formula & space group & case & theory & remark & result \\
\hline
(201)-oriented Cu1 Mg4 O10 V2 surface & #5 & - & ML-r2SCAN & - & E$_{vac}$ − E$_{VBM}$ 6.01 eV \\
La1 P1 S3 & #14 & v$_\text{La}^{0}$ defect, La-rich & ML-r2SCAN+rVV10 & - & formation enthalpy 9.05 eV \\
ZrNi4Si2 & P2/m & - & ML-PBEsol & - & ρ(300 K) 29.6 μΩ·cm \\
P213 CoSi(100) on Fm-3m SrO(100), fit 2 & - & - & ML-r2SCAN+rVV10 with HSE06 band edges & this method failed a lab check & n-type Schottky barrier height 1.82 eV \\
V2SnO6 & P42/mnm & - & ML-r2SCAN+rVV10 & - & estimated bandgap energy 0.39 eV \\
Cl8 O2 S2 Sn1 & #15 & - & ML-r2SCAN+rVV10 & - & hole mass 7.7 mₑ \\
MgSO4 & I41/a & - & ML-PBEsol & - & elastic shear modulus 40.1 GPa \\
amorphous Zr31As28Al22Zn19 oxide & - & - & ML-r2SCAN+rVV10 & a learned potential made the glass & ΔE$_{form}$ -2.64 eV per atom \\
Al3Sc(111) on ScPO4(100) (zircon structure) & - & - & ML-r2SCAN+rVV10 with HSE06 band edges & - & n-type Schottky barrier height 1.71 eV \\
In$_{0.8125}$Al$_{0.125}$Ga$_{0.0625}$As/AlAs heterojunction grown on GaAs(001) & - & - & ML-HSE06+SOC & this method failed a lab check & conduction band offset ΔE$_{c}$ (positive if lower in the first layer) 0.56 eV \\
hexagonal ZnO(11-20) covered by orthorhombic SiS$_{2}$(010) & - & - & ML-r2SCAN+rVV10 with HSE06 band edges & - & valence band offset ΔE$_{v}$ (positive if lower in the substrate) -0.49 eV \\
R-3m PdCoO2(01-12) on Fd-3m La2Hf2O7(110) & - & - & ML-r2SCAN+rVV10 with HSE06 band edges & this method failed a lab check & n-type Schottky barrier height 3.22 eV \\